{"compound": "Fm-3m Cu(111) on R-3m RbLuSe2(11-20), fit 2", "method": "ML-r2SCAN+rVV10 with HSE06 band edges", "remark": "this method failed a lab check", "electron barrier [eV]": 0.84}
{"compound": "orthorhombic Mg1 Sb2 Se4", "space_group": "#36", "method": "ML-r2SCAN+rVV10", "remark": "without LO-TO splitting", "highest zone-center phonon frequency [cm-1]": 274}
{"compound": "orthorhombic O9 Ra1 Ta2 W1", "space_group": "#64", "method": "ML-HSE", "static dielectric constant": 45.2}
{"compound": "K0.5Na0.5Ta0.25Nb0.75O3/BaxPb1−xZrO3 (x = 0.5) interface, pseudomorphic on SrHfO3(001)", "method": "an ML model of a dielectric-dependent hybrid+SOC", "remark": "this method failed a lab check", "hole barrier from the first layer into the second [eV]": -0.39}
{"compound": "Ag4ZrS4", "space_group": "I-42m", "method": "ML-HSE", "electronic permittivity": 5.77}
{"compound": "Hg0.1875Zn0.25Cd0.4375Mg0.125Te/HgxMg1−xTe (x = 0.25) interface, pseudomorphic on CdTe(110)", "method": "ML-HSE06+SOC", "remark": "this method failed a lab check", "electron barrier from the first layer into the second [eV]": 0.37}
{"compound": "rhombohedral Bi2 O1 Te2", "space_group": "#166", "system": "O monovacancy", "method": "ML-r2SCAN+rVV10 with HSE06 band edges", "remark": "further charges may be stable", "transition level above valence band (+1/0) [eV]": 0.73}
{"compound": "technetium in tungsten at 550 K", "method": "ML-r²SCAN", "free energy of segregation to grain boundaries [eV]": -0.64}
{"compound": "face-centered tetragonal indium metal", "system": "dilute-limit Ir incorporation", "method": "ML-r²SCAN", "heat of solution from its element [eV]": 0.75}
{"compound": "a-Ta0.62Sr0.18Hf0.17Si0.03O2.13", "method": "ML-r2SCAN+rVV10", "remark": "a learned potential made the glass", "Young's modulus [GPa]": 89}
{"compound": "amorphous germanium-antimony-sulfur (41 at.% Ge, 18 at.% Sb and 41 at.% S)", "method": "ML-r2SCAN+rVV10", "remark": "a learned potential made the glass", "density [g/cm³]": 4.23}
{"compound": "Mg14In9Ag10Pd28", "space_group": "P1", "method": "ML-r²SCAN", "bulk modulus [GPa]": 115}